Estimates, from a fitted model

For each compound: ML-estimated coefficient of thermal conductivity [W/m·K]; ML-estimated Debye temperature θ_D [K]; ML-estimated tensile modulus [GPa]; ML-estimated heat of formation [eV per atom]
SrNi11P9, 15.3, 449, 199, -0.59
SnHf2Ge2Te10, 0.81, 172, 43.0, -0.51
Ta0.15Ti0.85O2, 2.85, 656, 257, -3.25
PdSnS4, 10.8, 248, 60, -0.39
Tl3SbO7, 2.46, 296, 133, -1.08
Cu3Ba5, 2.41, 123, 16.5, -0.06
ScAgBaSe3, 0.96, 227, 71, -1.64
Cd3Si, 39.5, 179, 46.4, 0.07
Mg0.26Zn0.74Se, 4.98, 267, 65, -1.01
ordered Ga0.5Al0.5Bi, 8.0, 196, 56, -0.04
Eu0.96Ba0.04CuSb, 2.62, 238, 80, -0.81
TlNa9Se5, 1.35, 234, 34.7, -1.11
Mn3Mg3C3N8, 5.7, 491, 109, -0.61
Ti3S4Br, 2.24, 322, 78, -1.57
MnCaO2, 5.3, 548, 162, -2.68
ordered Ba0.75Sr0.25Zn2As2, 1.57, 270, 78, -0.76